Surrogate-model predictions

| Formula | Theory | Remark | Result |
|---|---|---|---|
| film of GaAs(100) [F4̄3m] on KSnAs(101̄0) [P6₃mc] | ML-predicted r2SCAN+rVV10 | - | work of interfacial separation 0.65 J m-2 |
| film of PdSi(111) [Pnma] on Pt₂Ge₃(100) [Pnma] | ML-predicted r2SCAN+rVV10 | - | work of interfacial separation 2.84 J m-2 |
| P63/mmc Mg(0001) on Pm-3m TbHg(111) | ML-predicted r2SCAN+rVV10 | - | work of interfacial separation 1.57 J m-2 |
| film of NbGa₃(101) [I4/mmm] on BaSnF₆(011̄2) [R3̄] | ML-predicted r2SCAN+rVV10 | this method failed a lab check: work of separation | work of interfacial separation 0.59 J m-2 |
| film of Zr(0001) [P6₃/mmc] on Pd₂Si(101̄0) [P6̄2m] | ML-predicted r2SCAN+rVV10 | - | work of interfacial separation 4.09 J m-2 |
| film of YNi₂(111) [Fd3̄m] on TaGe₂(0001) [P6₂22] | ML-predicted r2SCAN+rVV10 | - | work of interfacial separation 3.34 J m-2 |
| film of SiC(100) [F4̄3m] on NaF(100) [Fm3̄m] | ML-predicted r2SCAN+rVV10 | - | work of interfacial separation 1.03 J m-2 |
| CuPd(110) on BaSO4(100) (baryte structure) | ML-predicted r2SCAN+rVV10 | this method failed a lab check: a work of adhesion's change between two substrates | work of separation (WoS) 0.64 J m-2 |
| film of ZrIr₃(110) [Pm3̄m] on KHoS₂(101̄4) [R3̄m] | ML-predicted r2SCAN+rVV10 | this method failed a lab check: work of separation | work of interfacial separation 1.97 J m-2 |
| Ru(0001) on a Re-terminated ReB₂(0001) (rhenium diboride type) substrate | ML-predicted r2SCAN+rVV10 | this method has passed no lab check, and failed one on pairs that react | work of separation (WoS) 5.55 J m-2 |
| film of PbTi₃O₇(100) [P2₁/m] on Ta₃N₅(001) [Cmcm] | ML-predicted r2SCAN+rVV10 | - | work of interfacial separation 1.78 J m-2 |
| film of Mg(0001) [P6₃/mmc] on UO₂F₂(0001) [R3̄m] | ML-predicted r2SCAN+rVV10 | this method failed a lab check: work of separation | work of interfacial separation 1.14 J m-2 |
| film of TaN(112̄0) [P6̄m2] on CoSn(101̄0) [P6/mmm] | ML-predicted r2SCAN+rVV10 | - | work of interfacial separation 3.32 J m-2 |
| film of CuAu₃(111) [Pm3̄m] on NbRh₃(111) [Pm3̄m] | ML-predicted r2SCAN+rVV10 | - | work of interfacial separation 3.67 J m-2 |
| film of CuAl₂(101) [I4/mcm] on Re(0001) [P6₃/mmc] | ML-predicted r2SCAN+rVV10 | - | work of interfacial separation 4.03 J m-2 |
| film of GaAs(110) [F4̄3m] on Pb₂ZrTiO₆(110) [I4mm] [perovskite (100)] | ML-predicted r2SCAN+rVV10 | - | work of interfacial separation 0.66 J m-2 |